Surrogate-model predictions

Zr₂N₂S (0001) on SrCaSi (001) by surrogate r2SCAN+rVV10 => ideal work of separation (W_sep) 1.05 J m⁻²
Ni₃B (010) on VH₂ (110) by surrogate r2SCAN+rVV10 => ideal work of separation (W_sep) 4.47 J m⁻²
Al (100) on IrO₂ (110) by surrogate r2SCAN+rVV10 => ideal work of separation (W_sep) 4 J m⁻²
LaFeO₃ (100) on ZnSnP₂ (110) by surrogate r2SCAN+rVV10 => ideal work of separation (W_sep) 1.41 J m⁻²
P6/mmm LaCu2(0001) on P-62m Pd2Ge(11-21) by surrogate r2SCAN+rVV10 => ideal work of separation (W_sep) 2.48 J m⁻²
Ta₃Al₂C (110) on SiO₂ (100) (I4̄2d) by surrogate r2SCAN+rVV10 (remark: this method failed a lab check: work of separation) => ideal work of separation (W_sep) 2.74 J m⁻²
Cmcm HfGe2(010) on Im-3 IrP3(100) by surrogate r2SCAN+rVV10 (remark: this method failed a lab check: work of separation) => ideal work of separation (W_sep) 2.55 J m⁻²
Im-3m W(110) on F-43m InP(100) by surrogate r2SCAN+rVV10 (remark: this method failed a lab check: work of separation) => ideal work of separation (W_sep) 3.35 J m⁻²
P-3c1 Mg4Nb2O9(0001) on P63/mmc Sc2O2S(0001) by surrogate r2SCAN+rVV10 => ideal work of separation (W_sep) 0.68 J m⁻²
CoGa₃ (100) on Zr (101̄0) by surrogate r2SCAN+rVV10 => ideal work of separation (W_sep) 3.48 J m⁻²
Ba₂ZrO₄ (001) on LiF (100) by surrogate r2SCAN+rVV10 => ideal work of separation (W_sep) 0.48 J m⁻²
Ir (001)/Ti-ended Ti₅Si₃ (101̄1) by surrogate r2SCAN+rVV10 (remark: this method has passed no lab check, and failed one on pairs that react) => separation work 6.02 J m⁻²
B (101̄1) on CsCuO (110) by surrogate r2SCAN+rVV10 => ideal work of separation (W_sep) 0.54 J m⁻²
Ag (100) on Mo₃Ga (111) by surrogate r2SCAN+rVV10 => ideal work of separation (W_sep) 2.68 J m⁻²
P4/mmm NbIr(100) on Fm-3m Cu(100) by surrogate r2SCAN+rVV10 => ideal work of separation (W_sep) 3.86 J m⁻²
CrSb (0001) on fcc Co (111) by surrogate r2SCAN+rVV10 => ideal work of separation (W_sep) 3.53 J m⁻²
P42/mnm SnO2(110) on Fm-3m NaBr(100) by surrogate r2SCAN+rVV10 => ideal work of separation (W_sep) 0.62 J m⁻²
Cu (110) on Hf₃Ge₂ (100) by surrogate r2SCAN+rVV10 => ideal work of separation (W_sep) 3.72 J m⁻²
Fm-3m Pb(110) on P6222 CrSi2(10-10) by surrogate r2SCAN+rVV10 (remark: this method failed a lab check: work of separation) => ideal work of separation (W_sep) 1.77 J m⁻²
Ir(111) on Ti-ended CaTiO3(010) (orthorhombic perovskite structure) by surrogate r2SCAN+rVV10 (remark: this method failed a lab check: a work of adhesion's change between two substrates) => separation work 1.49 J m⁻²
Sr (001)/corundum-type Ga₂O₃ (0001) by surrogate r2SCAN+rVV10 (remark: this method failed a lab check: a work of adhesion's change between two substrates) => separation work 2.41 J m⁻²
I-42m Cu2ZnGeS4(001) on Cmcm Ta3N5(110) by surrogate r2SCAN+rVV10 => ideal work of separation (W_sep) 0.93 J m⁻²
Nb₃B₂ (110) on Al₄C₃ (0001) by surrogate r2SCAN+rVV10 (remark: this method failed a lab check: work of separation) => ideal work of separation (W_sep) 2.82 J m⁻²
α-W (100) on Hf (0001) by surrogate r2SCAN+rVV10 => ideal work of separation (W_sep) 5.52 J m⁻²